Within an ML model of a dielectric-dependent hybrid+SOC, the junction between lead zirconate and Sr0.5Pb0.5Zr0.75Sn0.25O3, pseudomorphic on LaAl0.75Lu0.25O3(001) (remark: this method failed a lab check) is found to have a barrier height for electrons going from PbZrO3 to Sr0.5Pb0.5Zr0.75Sn0.25O3 of 0.81 eV.